{"compound": "CaY2Th2Se8", "space_group": "R-3m", "method": "ML-r²SCAN+rVV10 and r²SCAN", "hole Frohlich coupling": 1.86}
{"compound": "CsSc2PaS4", "space_group": "P-6m2", "method": "ML-r2SCAN meta-GGA", "mean interband ε2 from 800 to 2500 nm": 19.4}
{"compound": "Cu4SbTi", "space_group": "F-43m", "method": "ML-r2SCAN meta-GGA", "interband ε2 (3 eV)": 15.2}
{"compound": "CaFeO4", "space_group": "I41md", "method": "ML-r²SCAN+U", "vibrational free energy (50 K) [meV/atom]": 65.6}